Estimated by a model fitted to DFT

| Crystal | Functional | Interface separation energy [J/m²] |
|---|---|---|
| I-42d SiO2(001) on a P21/m Zn3Mo2O9(101) substrate | ML-r2SCAN+rVV10 | 1.3 |